# Properties predicted by machine learning for real and hypothetical materials

Calculations on Y2GeSe (space group Fm-3) with ML-HSE yield a predicted band gap of 0.00 eV.

With ML-r2SCAN+rVV10, we obtain for melt-quenched amorphous TiO2-In2O3-Ta2O5 (molar ratio 88.9:8.9:2.2) (remark: a learned potential made the glass) an elastic modulus of 121 GPa.

Calculations on the a-SiO1.22N0.52/InAs interface with ML-r2SCAN with hybrid band edges (remark: a learned potential made the glass; this method failed a lab check) yield a conduction band offset E_c(Si1O1.22N0.52) − E_c(InAs) of 4.49 eV.

With ML-r²SCAN, we obtain for Ta and Mo on each other's sites in Ta3Mo (space group Fm-3m) (charge: 0) a total energy change on exchanging the positions of two nearby atoms of 0.01 eV.

With an ML model of a dielectric-dependent hybrid + SOC, we obtain for the β-Al1.25In0.25Ga0.5O3/β-Al0.5In0.25Ga1.25O3 heterojunction (substrate: β-Al0.25In0.25Ga1.5O3(010)) (remark: this method failed a lab check) a conduction band offset E_c(β-Al0.5In0.25Ga1.25O3) − E_c(β-Al1.25In0.25Ga0.5O3) of -0.50 eV.

Calculations on Mg and B on each other's sites in ThMg35B72 (space group Cm) (charge: 0) with ML-r²SCAN yield a total energy change on exchanging the positions of two nearby atoms of 2.90 eV.

With an ML model of a dielectric-dependent hybrid + SOC, we obtain for β-Ga2O3/β-Al1.25In0.5Ga0.25O3 on β-Al0.5Sc1.5O3(001) (remark: this method failed a lab check) a valence band offset E_v(β-Ga2O3) − E_v(β-Al1.25In0.5Ga0.25O3) of 0.05 eV.

With ML-r2SCAN+rVV10 with HSE06 band edges, we obtain for the cubic TiN(100)/cubic CsCl(110) interface (remark: this method failed a lab check) an n-type Schottky barrier of 1.72 eV.

Calculations on an In4Tl2Cl4Te19(110) slab (space group #81) with ML-r²SCAN yield a surface formation energy of 0.13 J/m2.

With ML-r²SCAN, we obtain for Mn2RhPd (space group #63) a bulk modulus B_0 of 153 GPa.

With ML-r²SCAN, we obtain for YZr4Zn5 (space group P4/mmm) a predicted band gap of 0.00 eV.

Calculations on Gd3Si5 on diamond(111) with ML-r²SCAN yield an interface energy of 2.94 J/m2.

Calculations on Pb2ZrHfO6 (space group P4mm) with ML-r²SCAN yield a G of 56 GPa.

With ML-HSE, we obtain for Rb4InNCl12 (space group P4/mmm) a predicted band gap of 2.30 eV.

Calculations on Hf3Rh5 on c-BN(001) with ML-r2SCAN with HSE06 band edges (remark: this method failed a lab check) yield an n-type Schottky barrier of 3.38 eV.

Calculations on crystalline Mo3TaC4 on a-HfO2 with ML-r²SCAN (remark: a learned potential made the glass; this method failed a lab check) yield an effective work function (EWF) of 4.26 eV.

With ML-GGA-PBEsol, we obtain for an ordered Zr0.25Ti0.75Au(103) slab (space group #99) a surface formation energy of 1.81 J/m2.

Calculations on BiPu3Rb3Se2S6 (space group #99) with ML-r2SCAN+rVV10 yield a predicted band gap of 0.00 eV.

With ML-r2SCAN+rVV10, we obtain for a trigonal La2O3(0001)/cubic CaO(100) junction (remark: this method failed a lab check) an ideal work of separation (W_sep) of 0.77 J/m2.

Calculations on 1L-MoS2/Rh(111) with ML-r2SCAN+rVV10 yield an energy per unit area to separate the interface into unrelaxed slabs of 1.67 J/m2.

With ML-r²SCAN, we obtain for SrRaP2O7 (space group #2) an ε_∞ of 2.74.

With an ML model of an optimally tuned hybrid, we obtain for magnesium silicon nitride (MgSiN2) (space group #122) a predicted band gap of 5.66 eV.

Calculations on PtZnNbSc2La10 (space group #71) with ML-r²SCAN yield a predicted band gap of 0.00 eV.

With an ML model of a dielectric-dependent hybrid + SOC, we obtain for the LaLuO3/Na0.5K0.5NbO3 heterojunction (substrate: CaTiO3(001)) (remark: this method failed a lab check) a valence band offset E_v(LaLuO3) − E_v(K0.5Na0.5NbO3) of 0.63 eV.

Calculations on melt-quenched amorphous Ga2O3–MgO–TiO2–In2O3 (22.6 mol% Ga2O3, 40 mol% MgO, 31 mol% TiO2, 6.5 mol% In2O3) with ML-r2SCAN+rVV10 (remark: a learned potential made the glass) yield a ΔE_f of -2.61 eV atom⁻¹.

With ML-r2SCAN+rVV10, we obtain for Be2MgH12S (space group #166) a G of 11.4 GPa.

Calculations on a DyHoO3(302) slab (space group #62) with ML-r²SCAN (remark: 4f levels left out) yield an ionization potential (IP) of 5.73 eV.

With ML-r2SCAN+rVV10, we obtain for melt-quenched amorphous GeO2-ZrO2 (molar ratio 54:46) (remark: a learned potential made the glass) a ΔE_f of -2.60 eV atom⁻¹.

With ML-r²SCAN, we obtain for Y as a dilute alloying solute in fcc platinum a solution energy referenced to the solute's elemental chemical potential of -3.85 eV.

Calculations on a (110)-oriented surface of germanium tetrabromide (GeBr4) (space group #217) with ML-r²SCAN yield an ionization potential (IP) of 7.57 eV.

Calculations on Al7RuCa2 (space group #99) with ML-r²SCAN yield a bulk modulus B_0 of 73 GPa.

Calculations on SbIF2 (space group #29) with ML-r²SCAN yield an electron band mass of 1.04 m₀.